README: all listed values are machine-learned estimates of what the stated method would give and should not be cited as calculations or measurements. Some random noise has been added.

If ML-predicted r2SCAN is used for antimony on the Si sublattice at the buried interface of NbC-covered Si(100) (remark: an idealized interface), the resulting segregation energy (minimum dopant energy over interface sites minus its energy within the semiconductor) is about -0.7 eV.
Using ML-predicted r2SCAN, we find that the dopant segregation energy (best interface site relative to the semiconductor interior, negative if the interface is preferred) for one beryllium atom in place of a host Si atom sitting between the YSi film and the SiGe(110) surface (remark: an idealized interface) is about -1.1 eV.
Turning to boron substituting for Ge sitting between the Pd2Si (Fe2P type) film and the Ge(111) surface (remark: an idealized interface), the ML-predicted r2SCAN bulk-to-interface segregation energy amounts to -0.4 eV.
For aluminum substituting for Si at the junction of Ta2Si and SiGe(100) (remark: an idealized interface), ML-predicted r2SCAN gives the best-site segregation energy (interface minus semiconductor interior) as -0.5 eV.
Question: For antimony on a host lattice site at the interface of CuS2 on Si(110) (remark: an idealized interface), what is the segregation energy (best interface site versus semiconductor bulk, negative values favour pile-up) in ML-predicted r2SCAN? Answer: -0.4 eV.
For a system consisting of carbon at an interstitial site located at the Si(100)/V3Ge boundary (remark: an idealized interface), the ML-predicted r2SCAN segregation energy (best interface site versus semiconductor bulk, negative values favour pile-up) is about -1.2 eV.
